Learned estimates of DFT results

ML-r2SCAN run on orthorhombic TbHoIn2O6 (Pmc21, no. 26) finished: mean electron mass = 0.37 m_e